Machine-learning estimates, not calculations

ML-predicted r2SCAN+rVV10 predicts that a film of CsAu(100) on monoclinic Al2O3(100) has a work of separation of 0.3 J/m².
ML-predicted r2SCAN+rVV10 gives a film of Sr2SnS4(010) on Sc2Te3(001) a work of separation of 0.7 J/m².